Surrogate-model predictions for materials that may not exist:

Compound  Method  Remark  εs
amorphous Al38La38Hf24 oxide  ML-r²SCAN  a learned potential made the glass  17.7
amorphous Hf0.57Al0.43O0.57N0.81  ML-r²SCAN  a learned potential made the glass  18.7
amorphous Pb56Si44  ML-r²SCAN  a learned potential made the glass  22.5
amorphous Al2O3-SrO (molar ratio 37.9:62.1)  ML-r²SCAN  a learned potential made the glass  10.4
amorphous Ge33As27Se40  ML-r²SCAN  a learned potential made the glass  14.7
amorphous TiO2-TeO2-Nb2O5 (molar ratio 73:21.2:5.8)  ML-r²SCAN  a learned potential made the glass  27.8
amorphous B2O3-Ga2O3-MgO (molar ratio 58.5:30.2:11.3)  ML-r²SCAN  a learned potential made the glass  6.19
amorphous C34Si32H24O10 (2.384 g/cc)  ML-r²SCAN  a learned potential made the glass  7.34
amorphous HfO2-Al2O3-Nb2O5 (molar ratio 73.4:15.2:11.4)  ML-r²SCAN  a learned potential made the glass  17.6
amorphous Si0.96Al0.04O1.05N0.62  ML-r²SCAN  a learned potential made the glass  5.61
non-crystalline SiMgOxNy (Si:Mg = 84:16, O:N = 57:43)  ML-r²SCAN  a learned potential made the glass  6.96
amorphous Ge38S34Te28  ML-r²SCAN  a learned potential made the glass  15.0